Estimates, from a fitted model

Columns: ML-estimated band gap [eV]; ML-estimated modulus of compression [gigapascals]; ML-estimated heat of formation [eV/at.]; ML-estimated room-temperature thermal conductivity [W/(cm K)]
Sc2PbSe4: 1.08, 62, -1.5, 0.0124
Pb₂SnCdS₄: 1.40, 44.1, -0.55, 0.0051
Ca₃GeH₂: 1.11, 40.6, -0.64, 0.0197
CdLuCsO₃ (Cmcm): 3.64, 75, -2.4, 0.0171
Ag₃NbS₃.₇₃Se₀.₂₇: 2.30, 27.4, -0.52, 0.0073
SnAsSe₃: 1.32, 28.1, -0.30, 0.0115
In₀.₃₅Ga₁.₆₅HgSe₄ (I-4): 1.86, 39.7, -0.60, 0.0105
Ge₀.₉₉₇Te₀.₇₅S₀.₂₅: 0.66, 36.6, -0.23, 0.0100